ML-r²SCAN+rVV10 and r²SCAN gives Ba2SiSe5 (Cm) an IR intensity summed over all modes of 1432 km/mol. ML-r2SCAN predicts that VSnBiO6 (Cm) has an IR intensity summed over all modes of 11396 km/mol. ML-r2SCAN gives C18H12O14Y2 (Cc) an IR intensity summed over all modes of 16623 km/mol. ML-r²SCAN+U and HSE06 predicts that Co2Si(P2O7)2 (C2/c) has an IR intensity summed over all modes of 16621 km/mol. ML-r2SCAN gives zinc silicon arsenide (I-42d) an IR intensity summed over all modes of 709 km/mol. ML-r²SCAN+U and HSE06 gives Zn2Fe2SiP6O26 (P-1) an IR intensity summed over all modes of 28514 km/mol. ML-r2SCAN predicts that KDy(CO3)2 (C2/c) has an IR intensity summed over all modes of 8074 km/mol. ML-r2SCAN predicts that RbNa2BSb2O8 (P-1) has an IR intensity summed over all modes of 8022 km/mol. ML-r²SCAN and HSE06 gives Cs2SrO2 (Immm) an IR intensity summed over all modes of 2070 km/mol. ML-r²SCAN and PBEsol+U predicts that Li2V2Te2S7 (C2/m) has an IR intensity summed over all modes of 4580 km/mol. ML-r2SCAN predicts that SrCaGe2N4 (P4mm) has an IR intensity summed over all modes of 8534 km/mol. ML-r²SCAN and HSE06 predicts that CaV2Cu2WO11 (C2/m) has an IR intensity summed over all modes of 18536 km/mol. ML-r²SCAN+U and HSE06 predicts that TlCrO(AsO4)Cl (P4/nmm) has an IR intensity summed over all modes of 5357 km/mol. ML-r²SCAN+rVV10 and r²SCAN predicts that LiErS2 (R-3m) has an IR intensity summed over all modes of 2142 km/mol. ML-r2SCAN predicts that CdZnSi2As4 (I-4) has an IR intensity summed over all modes of 1803 km/mol. ML-r2SCAN predicts that Ga2Si2O7 (C2) has an IR intensity summed over all modes of 7888 km/mol. ML-r²SCAN+U and HSE06 predicts that PbHgF6 (P-1) has an IR intensity summed over all modes of 1850 km/mol. ML-r2SCAN predicts that lanthanum silver oxysulfide (P4/nmm) has an IR intensity summed over all modes of 3002 km/mol. ML-r2SCAN predicts that BeSiSb2 (I-42d) has an IR intensity summed over all modes of 216 km/mol. ML-r²SCAN+U gives bismuth cobaltite (Pnma) an IR intensity summed over all modes of 6026 km/mol. ML-r²SCAN+U+rVV10 and HSE06 predicts that Ti2I3Cl3 (Pm) has an IR intensity summed over all modes of 1751 km/mol. ML-r²SCAN+U and HSE06 predicts that Sr2CoTaO6 (C2/m) has an IR intensity summed over all modes of 12309 km/mol. ML-r²SCAN+rVV10 and r²SCAN predicts that Ba2YInS5 (C2) has an IR intensity summed over all modes of 3561 km/mol. ML-r²SCAN+U+rVV10 and HSE06 predicts that GaV2O4 (C2/c) has an IR intensity summed over all modes of 5779 km/mol. ML-r2SCAN predicts that KDy(SiO3)2 (C2/c) has an IR intensity summed over all modes of 7435 km/mol. ML-r2SCAN predicts that NaSr3Be3(GaO3)3F4 (R3m) has an IR intensity summed over all modes of 12459 km/mol. ML-r²SCAN+rVV10 and r²SCAN gives Sr5CaSe6 (C2/m) an IR intensity summed over all modes of 2399 km/mol. ML-r²SCAN+rVV10 and r²SCAN predicts that Cs2TiSe2S (P-1) has an IR intensity summed over all modes of 1463 km/mol. ML-r2SCAN predicts that ZnAu2SiS4 (P21/c) has an IR intensity summed over all modes of 2138 km/mol. ML-r2SCAN predicts that Sr2SbAsF14 (Pcca) has an IR intensity summed over all modes of 3517 km/mol. ML-r2SCAN gives La2SiO5 (C2/c) an IR intensity summed over all modes of 6817 km/mol. ML-r2SCAN predicts that Ca2ZnF6 (P-31m) has an IR intensity summed over all modes of 2343 km/mol.